To the reader: each result here is what a machine-learned model estimates the named functional would give, not a calculation or measurement. Some random noise has been added.

The binding energy (positive if they attract) (between neutral defects) that surrogate HSE assigns to a Ni–C defect pair (Ni_Cu–C_i) in cuprite Cu2O is 1.0 eV.
Within surrogate HSE, the binding energy for the Au-on-Mo substitution paired with a single Ge atom replacing Mo at nearest-neighbour distance in 1L-MoSe₂ (remark: all defects neutral) comes to 1.3 eV.
System: P on O's site next to Sb on O's site in InGaZnO4 (P2/m, an ordered alloy); functional: surrogate HSE; binding energy Eb (energy cost of separating the pair) for neutral pair from neutral constituents: 0.6 eV.
We consider the Cl-Mn pair (Cl_O–Mn_i) in Si2N2O (Cmc2_1), for which the surrogate HSE association energy (neutral defects, positive if bound) is 0.38 eV.
In surrogate HSE, the binding energy E_b (neutral defects, positive if bound) associated with the Bi–O complex (BiTe–OTe) in zinc blende CdTe is 0.62 eV.
Within the surrogate HSE approximation, the binding energy of the complex (neutral pair from neutral constituents, positive = bound) for the (Fe_{Al} + Ru_{Al}) complex in aluminum arsenide takes the value 0.7 eV.
Surrogate HSE predicts the binding energy (positive if they attract) (between neutral defects) for a Cl$_{O}$-Sr$_{Zn}$ pair in wurtzite ZnO to be 0.5 eV.
The surrogate HSE result for the binding energy (isolated defects minus complex) for neutral defects of the Na_Si-Nb_i associate in beta-Si3N4 is 6.92 eV.
Turning to a Sc–Ti defect pair (Sc_i–Ti_i) in 4H-SiC, the surrogate HSE E_bind for neutral defects (> 0 is attractive) amounts to 2.06 eV.
With exchange and correlation described by surrogate HSE, the binding energy (positive if they attract) (between neutral defects) for a pair made of a substitutional Pd impurity at the In site and a substitutional Ta impurity at the In site in zinc-blende InP (F-43m, #216) is 0.74 eV.
Here the binding energy (positive if they attract) (between neutral defects) for the N–Sr complex (N_Te–Sr_Cd) in zinc-blende cadmium telluride is given by surrogate HSE as about 1.0 eV.
The short answer is that the surrogate HSE binding energy of the complex (> 0 is attractive) for neutral pair from neutral constituents for a fluorine–cobalt defect pair (F_C–Co_i) in cubic diamond (carbon) is 7.1 eV.
In surrogate HSE, the pair binding energy (neutral pair from neutral constituents, positive if bound) associated with a defect pair of bismuth substituting for oxygen and interstitial ruthenium (Bi(O)–Ru(i)) in rhombohedral LaAlO3 (R-3c) is about 3.3 eV.
